Estimated by a model fitted to DFT

{"formula": "hexagonal Sm(0001)/orthorhombic YGe(010)", "xc": "estimated r2SCAN+rVV10", "work of separation (WoS) [J m⁻²]": 2.25}
{"formula": "spinel ZnCr2O4(110)/trigonal La2O3(0001)", "xc": "estimated r2SCAN+rVV10", "work of separation (WoS) [J m⁻²]": 1.38}